crystal  symmetry  system  method  remark  result
CsZnTiF6  Imma, orthorhombic  -  ML-hybrid DFT (HSE06)  -  estimated band gap 3.42 eV
crystalline Au3Ta/a-Al2O3  -  -  ML-DFT (r2SCAN)  a learned potential made the glass; this method failed a lab check  effective work function 4.64 eV
Na2ZnCeS4  I-4, tetragonal  (100)-oriented surface  ML-DFT (r2SCAN)  -  adsorption energy of H2O by r2SCAN -0.71 eV
PdS2O5  C2/c  (100) surface  ML-r2SCAN+rVV10  -  ionization energy 6.07 eV
Y5Pt2Au2  Cmce, orthorhombic  -  ML-DFT (PBEsol)  -  phonon-limited resistivity at 300 K 121 μΩ cm
ordered Sn0.125Ge0.125Si0.75  P63mc, hexagonal  -  ML-DFT (PBEsol)  -  bulk modulus 79 GPa
Na(110)/S-ended Ti2SC(0001) stack  -  -  ML-r2SCAN+rVV10  this method failed a lab check  work of separation 1.63 J/m²
Ti3ReRh2  P4/mmm  -  ML-r2SCAN, quasi-harmonic to first order  -  mean linear thermal expansion at 300 K by r2SCAN 7.4 10⁻⁶/K
EuGdCuO4  I4mm, tetragonal  -  ML-r2SCAN+U  -  mean linear thermal expansion at 300 K 10.2 ppm/K
bilayer ThLaTe6  -  -  ML-r2SCAN+rVV10  this method failed a lab check  work of separation 0.364 J/m²
Ta2TiGe3Rh6  P42/mmc, tetragonal  -  ML-DFT-LDA  -  bulk modulus 252 GPa
HfS3(001) [P21/m]/BaTiO3(100) [Amm2] interface  -  -  ML-r2SCAN+rVV10 with HSE06 band edges  -  valence offset (film less substrate) 0.09 eV
bilayer ScAgAs2Se6  -  -  ML-r2SCAN+rVV10  this method failed a lab check  work of separation 0.278 J/m²
Li3Pd2  P4/mmm, tetragonal  (001)-oriented surface  ML-DFT (r2SCAN)  -  adsorption energy of S by r2SCAN -2.74 eV
Sc2Se3(001) [Fddd]/BeO(11-20) [P63mc] interface  -  -  ML-r2SCAN+rVV10 with HSE06 band edges  -  valence offset (film less substrate) 3.60 eV
SrAl2Si4Mo3Pd  I4mm, tetragonal  -  ML-DFT (r2SCAN)  -  bulk modulus 139 GPa
Li2MgNb4O8  R-3m, rhombohedral  (01-18)-oriented surface  ML-DFT (r2SCAN)  -  ionization energy 3.16 eV
SrCdBeN2  Fmmm, orthorhombic  -  ML-hybrid DFT (HSE06)  -  estimated band gap 1.70 eV
AlxGa1−xSb (x = 0.125)/InxAl1−xAs (x = 0.6875) interface (substrate: InAs(001))  -  -  ML-HSE06 + SOC  this method failed a lab check  hole barrier from the first layer into the second 0.63 eV
Y8Sc2Ga5Au5  P4/mmm, tetragonal  -  ML-DFT (r2SCAN)  -  shear modulus 37.6 GPa
K2CdO2  Pbcn, orthorhombic  vacancy on the O sublattice  ML-hybrid DFT (HSE06)  further charges may be stable  transition level above valence band (+1/0) 1.75 eV
CaZrxGe1−xO3 (x = 0.5)/SrZrO3 interface (substrate: Sr0.5Ca0.5SnO3(001))  -  -  an ML model of a dielectric-dependent hybrid + SOC  this method failed a lab check  electron barrier from the first layer into the second -0.48 eV
W2C(010) [Pbcn] covered by WN(0001) [P-6m2]  -  -  ML-r2SCAN+rVV10  this method failed a lab check  work of separation 6.37 J/m²
GeSe monolayer/Ta2Se interface  -  -  ML-r2SCAN+rVV10  -  unrelaxed work of separation 0.36 J/m²